Rough figures, taken from calculations and perturbed at random

Q: What does approximate HSE06 give for C occupying one Si site in the first coordination shell of a single Al atom replacing Si in α-quartz SiO2 in P3221?
A: The location of ε(+1/0) above the valence band edge is 0.75 eV.

Q: What does approximate HSE06 give for a complex of a vacancy on the O sublattice and Si occupying one Zr site at nearest-neighbour separation in m-ZrO2?
A: The pair binding energy at total charge +2 is 0.86 eV.

Q: What does approximate HSE06 give for the first-neighbour pair formed by an interstitial N atom and Si substituting for Al in wurtzite AlN in P63mc?
A: The binding energy of the complex formed via Si_Al(+1) + N_i(0) → Si_Al–N_i(+1) is -0.04 eV.

Task: estimate the approximate HSE06 result for the Mg_Ga-Si_Ga pair in wurtzite GaN.
Answer: binding energy at E_F = the valence band's top 0.3 eV